Estimated by a model fitted to DFT

crystal  space group  system  functional  remark  result
germanium  -  Ti occupying one Ge site and the N interstitial on neighbouring sites  ML-HSE06  shallow levels aren't counted  transition level above valence band (+1/0) 0.28 eV
corundum (Al2O3)  -  Cl on O's site next to In on Al's site  ML-predicted HSE06  shallow levels aren't counted  transition level above valence band (+2/+1) 0.11 eV
silicon  -  F in place of one Si atom next to substitutional Pd on the Si sublattice  ML-HSE06  shallow levels aren't counted  +1/0 ionization level above the VBM 0.64 eV
bulk hexagonal BN  -  V_N-K_i pair  ML-HSE06  shallow levels aren't counted  +2/+1 thermodynamic level (from VBM) 1.61 eV
monoclinic ZrO2  -  nearest-neighbor pair of P on the Zr site and Mg at a Zr site  ML-predicted HSE06  shallow levels aren't counted  -1/-3 charge-state transition energy above the VBM 4.46 eV
fluorite CaF2  -  Nb on Ca's site next to Se on F's site  surrogate HSE06  shallow levels aren't counted  transition level above valence band (-1/-2) 8.97 eV
monoclinic HfO2  P21/c  Br on the O site next to substitutional Lu on the Hf sublattice  ML-predicted HSE06  shallow levels aren't counted  transition level above valence band (0/-1) 5.36 eV
zinc-blende GaAs  -  In_Ga substitution beside an iodine atom occupying an arsenic site  surrogate HSE06  shallow levels aren't counted  +2/0 level, VBM-referenced 1.21 eV
cubic BAs  F-43m  K-on-B substitution directly beside a vacant As site  ML-predicted HSE06  shallow levels aren't counted  location of ε(0/-1) above the valence band edge 0.87 eV
Hf0.5Zr0.5O2 in hafnia's polar orthorhombic form, with Hf and Zr in alternate (001) planes  -  C_Hf-Ti_Zr complex  ML-estimated HSE06  shallow levels aren't counted  position of the -1/-2 level above the VBM 4.39 eV
hexagonal GaN  -  Al_Ga-La_Ga complex  estimated HSE06  shallow levels aren't counted  position of the +1/0 level above the VBM 0.22 eV
4H-SiC  -  Cl in place of one C atom next to a N atom occupying a Si site  ML-HSE06  shallow levels aren't counted  ε(+2/+1) − E_V 2.19 eV
anatase TiO2  I41/amd  Cl_O-N_O complex  estimated HSE06  shallow levels aren't counted  E(+6/0) − E_VBM 2.06 eV
wurtzite ZnO  -  complex of Cu at a Zn site and Sr at a Zn site  ML-HSE06  shallow levels aren't counted  +1/0 charge-state transition energy above the VBM 0.23 eV
α-quartz SiO2  -  Lu_Si substitutional defect adjacent to an interstitial Li atom  surrogate HSE06  shallow levels aren't counted  thermodynamic charge transition level (+1/0) from the valence band 1.06 eV
wurtzite AlN  -  Si on Al's site next to Sn on Al's site  estimated HSE06  shallow levels aren't counted  thermodynamic 0/-2 level above the valence band 5.42 eV
zinc-blende ZnSe  -  complex of the Mn_i defect and the Y-on-Zn substitution at nearest-neighbour separation  ML-estimated HSE06  shallow levels aren't counted  ε(+1/0) referenced to the valence band edge 2.01 eV
zinc-blende SiGe  -  one Cu atom in an interstitial position with the Na_i defect as its nearest neighbour, an ordered alloy  ML-HSE06  shallow levels aren't counted  transition level above valence band (+2/0) 0.61 eV
cubic Y2O3  Ia-3  complex of a single Na atom replacing Y and a vacancy on the Y sublattice at nearest-neighbour separation  ML-estimated HSE06  shallow levels aren't counted  -2/-3 level relative to the VBM 2.42 eV
β-Ga2O3  -  As_Ga-Zn_Ga complex  ML-predicted HSE06  shallow levels aren't counted  +2/+1 ionization level above the VBM 0.32 eV
bixbyite Sc2O3  -  single S atom replacing O in the first coordination shell of a vacant O site  surrogate HSE06  shallow levels aren't counted  ε(+2/+1) − E_V 3.87 eV
alpha-quartz GeO2  P3121  interstitial N immediately neighbouring one H atom in an interstitial position  ML-HSE06  shallow levels aren't counted  ε(+2/+1) − E_V 1.44 eV
β-Si3N4  -  zirconium replacing a silicon atom next to an O_i interstitial  estimated HSE06  shallow levels aren't counted  transition level above valence band (0/-2) 2.33 eV
diamond (C)  -  complex of Mg replacing a C atom and a Na atom at an interstitial site  estimated HSE06  shallow levels aren't counted  0/-1 thermodynamic level (from VBM) 2.24 eV
zircon-type HfSiO4  -  P on Si's site next to Y on Si's site  estimated HSE06  shallow levels aren't counted  transition level above valence band (+2/+1) 0.38 eV
tetragonal SrTiO3  I4/mcm  Cl_i interstitial paired with interstitial fluorine  ML-HSE06  shallow levels aren't counted  thermodynamic charge transition level (-1/-2) from the valence band 2.64 eV
zircon, ZrSiO4  -  Ta_Zr-V_Zr complex  surrogate HSE06  shallow levels aren't counted  +2/+1 level relative to the VBM 0.59 eV
litharge-type SnO  -  1NN complex of substitutional Sc on the Sn site with a single Zn atom replacing Sn  ML-estimated HSE06  shallow levels aren't counted  E(0/-1) − E_VBM 0.25 eV
2H-MoS2  P63/mmc  silver at a molybdenum site paired with a Se_S substitution  ML-HSE06  shallow levels aren't counted  transition level above valence band (-1/-2) 0.92 eV
hexagonal La2O3  P-3m1  interstitial Be next to interstitial H  ML-estimated HSE06  shallow levels aren't counted  ε(+3/+1) − E_V 2.92 eV